HfMn2Si2H2O7 (P1) | ML-HSE06 | clamped-ion dielectric permittivity ε(∞): 3.21
Mn3ZnNi2O6 (R-3m) | ML-HSE06 | clamped-ion dielectric permittivity ε(∞): 4.73
monoclinic LiCd<sub>2</sub>InSe<sub>4</sub> (Cm) | ML-HSE06 | clamped-ion dielectric permittivity ε(∞): 5.67
monoclinic HfTaONS<sub>2</sub> (P2<sub>1</sub>) | ML-r²SCAN | electronic part of the relative permittivity at the r²SCAN level: 8.7